Machine-learning estimates, not calculations

ML-HSE06 gives a complex of an O interstitial defect and a Sn-for-Ca substitution (O_i–Sn_Ca) in Ca1 F2 (Fm-3m, no. 225) (remark: shallow levels aren't counted) a (2-/4-) level relative to the valence band maximum of 9.07 eV.